ML-HSE06+SOC gives the interface of Al0.8125Ga0.1875As0.875P0.125 with Ga0.875Al0.125As grown on GaAs(001) (remark: this method failed a lab check) a hole barrier from the first layer into the second of -0.5 eV.
ML-HSE06+SOC gives the interface of Al0.625Ga0.375As0.25P0.75 with AlP grown on GaP(110) (remark: this method failed a lab check) a hole barrier from the first layer into the second of 0.5 eV.
ML-HSE06+SOC predicts that Al0.5625Ga0.4375As/Al0.25Ga0.75As on GaAs0.8125P0.1875(001) (remark: this method failed a lab check) has a hole barrier from the first layer into the second of -0.2 eV.
ML-HSE06+SOC predicts that the interface of Ge0.65625Si0.34375 with Ge0.15625Si0.84375 grown on GaAs(110) (remark: this method failed a lab check) has a hole barrier from the first layer into the second of 0.3 eV.
ML-HSE06+SOC predicts that ZnS0.4375Se0.5625/ZnSe0.8125Te0.1875 on CdSe0.5625Te0.4375(110) (remark: this method failed a lab check) has a hole barrier from the first layer into the second of -0.2 eV.
ML-HSE06+SOC gives the interface of Mg0.75Zn0.25S with In0.5Al0.3125Ga0.1875P grown on InAs(001) (remark: this method failed a lab check) a hole barrier from the first layer into the second of -1.4 eV.
ML-HSE06+SOC gives In0.125Ga0.875As/GaAs0.25P0.75 on GaAs(001) (remark: this method failed a lab check) a hole barrier from the first layer into the second of 0.3 eV.
ML-HSE06+SOC gives Al0.3125Ga0.6875P/GaAs0.625P0.375 on GaAs(001) (remark: this method failed a lab check) a hole barrier from the first layer into the second of -0.4 eV.
ML-HSE06+SOC predicts that the interface of Ga0.375In0.625Sb with In0.25Al0.375Ga0.375As0.0625Sb0.9375 grown on GaSb(001) (remark: this method failed a lab check) has a hole barrier from the first layer into the second of 0.3 eV.
ML-HSE06+SOC gives the interface of AlP with Ge0.875Si0.125 grown on GaAs(110) (remark: this method failed a lab check) a hole barrier from the first layer into the second of -1.5 eV.
ML-HSE06+SOC predicts that the interface of InP0.0625As0.9375 with Ga0.875Al0.125Sb grown on GaAs(001) (remark: this method failed a lab check) has a hole barrier from the first layer into the second of -0.8 eV.
ML-HSE06+SOC gives the interface of GaSb0.75As0.25 with Al0.5625Ga0.4375As0.625Sb0.375 grown on InP(001) (remark: this method failed a lab check) a hole barrier from the first layer into the second of 0.6 eV.